According to ML-r2SCAN+rVV10, Cl₉CsEr₂Rb₂ [R3m, no. 160] has a hole mass (in the ab plane) of 3.5 m_e.
At the ML-DFT-r2SCAN level, Ba₇O₈₈SrTa₃₂ [P312, no. 149] shows a hole mass (in the ab plane) of 7.5 m_e.
At the ML-r2SCAN+rVV10 level, CsLaSe₂ [R-3m, no. 166] shows a hole mass (in the ab plane) of 0.84 m_e.
At the ML-DFT-r2SCAN level, Ge₄MnSe₅ [I4, no. 79] shows a hole mass (in the ab plane) of 0.36 m_e.
At the ML-r2SCAN+rVV10 level, CaFI [P4/nmm, no. 129] shows a hole mass (in the ab plane) of 1.02 m_e.
According to ML-DFT-r2SCAN, GaO₄V [I-4, no. 82] has a hole mass (in the ab plane) of 6.9 m_e.
According to ML-DFT-r2SCAN, KInW2O8 [P-3m1] has a hole mass (in the ab plane) of 3.7 m_e.
According to ML-DFT-r2SCAN, CuIn₃O₁₀Sc₄Se [P4/nmm, no. 129] has a hole mass (in the ab plane) of 1.79 m_e.
According to ML-r2SCAN+rVV10, BiLaOSe₂ [P4/nmm, no. 129] has a hole mass (in the ab plane) of 0.184 m_e.
At the ML-DFT-r2SCAN level, GeRaSr [P4/nmm, no. 129] shows a hole mass (in the ab plane) of 0.49 m_e.
According to ML-r2SCAN+U, F₆MoRb₂ [P-3m1, no. 164] has a hole mass (in the ab plane) of 14.5 m_e.
According to ML-DFT-r2SCAN, Mg₂NdO₆Sb [R-3, no. 148] has a hole mass (in the ab plane) of 3.5 m_e.
At the ML-r2SCAN+rVV10 level, C₁₄F₁₄Hf₆O₁₈Ra₃ [R-3m, no. 166] shows a hole mass (in the ab plane) of 6.1 m_e.
According to ML-r2SCAN+U+rVV10, Cl₆MgMoRb [P312, no. 149] has a hole mass (in the ab plane) of 8.2 m_e.
At the ML-r2SCAN+rVV10 level, Ag₂CdSiTe₄ [I-4, no. 82] shows a hole mass (in the ab plane) of 0.62 m_e.
According to ML-r2SCAN+rVV10, AlCu₂PuTe₄ [I-4, no. 82] has a hole mass (in the ab plane) of 1.41 m_e.
At the ML-r2SCAN+rVV10 level, Br₆PuTl₂ [P-31m, no. 162] shows a hole mass (in the ab plane) of 1.57 m_e.
According to ML-r2SCAN+U, LuO₃V [P6₃cm, no. 185] has a hole mass (in the ab plane) of 8.0 m_e.
According to ML-DFT-r2SCAN, LaVPbO6 [P-31c] has a hole mass (in the ab plane) of 4.6 m_e.
According to ML-DFT-r2SCAN, AgInO₈S₂ [R-3, no. 148] has a hole mass (in the ab plane) of 5.4 m_e.
According to ML-r2SCAN+U, CoCuO₆Sc₂ [R-3, no. 148] has a hole mass (in the ab plane) of 1.71 m_e.
According to ML-DFT-r2SCAN, BaCs₂O₆S₂ [R-3m, no. 166] has a hole mass (in the ab plane) of 6.6 m_e.
At the ML-r2SCAN+rVV10 level, Na4Os2OCl10 [I4/mmm] shows a hole mass (in the ab plane) of 3.4 m_e.
At the ML-r2SCAN+U level, F₆NiSrZn [P312, no. 149] shows a hole mass (in the ab plane) of 20.8 m_e.
According to ML-DFT-r2SCAN, AuS₇Sc₃Si [P6₃, no. 173] has a hole mass (in the ab plane) of 1.09 m_e.
At the ML-r2SCAN+rVV10 level, SSb₂Te₂ [R-3m, no. 166] shows a hole mass (in the ab plane) of 0.193 m_e.
According to ML-r2SCAN+U, Ag₂MnO₈SrV₂ [P-3, no. 147] has a hole mass (in the ab plane) of 4.9 m_e.
At the ML-r2SCAN+rVV10 level, Rb3MgCl5 [I4/mcm] shows a hole mass (in the ab plane) of 4.1 m_e.
According to ML-DFT-r2SCAN, MgO₄W [I4₁/amd, no. 141] has a hole mass (in the ab plane) of 3.7 m_e.
At the ML-DFT-r2SCAN level, K3Tl(SeO4)2 [P-3m1] shows a hole mass (in the ab plane) of 2.44 m_e.
According to ML-r2SCAN+rVV10, AgO₂Rb₅Te [P4/mmm, no. 123] has a hole mass (in the ab plane) of 2.36 m_e.
At the ML-DFT-r2SCAN level, O₂₄P₆Sn₄Sr [R-3, no. 148] shows a hole mass (in the ab plane) of 23.8 m_e.